Compound, Space group, Theory, Remark, Result
β-Ga₂O₃/β-Al₀.₇₅In₀.₅Ga₀.₇₅O₃ on a (001) β-Al₀.₇₅Ga₁.₂₅O₃ substrate, -, an ML model of a dielectric-dependent hybrid with spin–orbit coupling, this method failed a lab check, barrier height for holes going from the first layer to the second layer -0.20 eV
hexagonal Y₈HgGe₅, "P6₃/m, hexagonal", ML-DFT (r2SCAN), -, plasma frequency ω_p 1.36 eV
"hexagonal TiB₂(0001)/cubic MgS(100), coincidence cell 2", -, ML-r2SCAN+rVV10, this method failed a lab check, work of separation 1.75 J/m^2
monoclinic Li₂MnV(PO₄)₂, "P2₁/m, monoclinic", ML-r2SCAN+U, -, modulus of rigidity 52 GPa